Provenance: each value below was estimated by a machine-learned model emulating the named method, and none was calculated or measured. Some random noise has been added.

Next is the Cl interstitial at the boundary between Si(001) and a film of HfMo2 (relaxed from COD 1522747) (remark: an idealized interface), where ML-predicted r2SCAN puts the interface segregation energy (referenced to the dopant inside the semiconductor, negative if the best interface site attracts it) at -4.5 eV.
For As at a site normally held by Si placed at the Al-on-Si(001) interface (remark: an idealized interface), the solute segregation energy (energy with the dopant at its preferred interface site less that with it in the semiconductor) at the ML-predicted r2SCAN level of theory is about -1.1 eV.
For the Zr interstitial at the Si(110) face beneath a layer of ZrVSi (remark: an idealized interface), we find the ML-predicted r2SCAN interfacial segregation energy (energy at the preferred interface site, taking the semiconductor interior as zero) to be -2.1 eV.
As for a substitutional Sn atom at an interface site in the Nb/Ge(001) stack (remark: an idealized interface), the segregation energy per dopant atom with ML-predicted r2SCAN comes out at -0.4 eV.
The ML-predicted r2SCAN prediction for the solute segregation energy (energy with the dopant at its preferred interface site less that with it in the semiconductor) of Fe at an interstitial site at the boundary between Si(111) and a film of WGe2 (remark: an idealized interface) is -2.25 eV.
Here the interfacial dopant segregation energy for the Eu (bcc)/Si(001) interface with an interstitial Li atom (remark: an idealized interface) is given by ML-predicted r2SCAN as about -0.8 eV.
ML-predicted r2SCAN | an interstitial Ru atom in the interfacial region of ScNiSi/Si(111) (remark: an idealized interface) | best-site segregation energy (interface minus semiconductor interior) | -0.97 eV
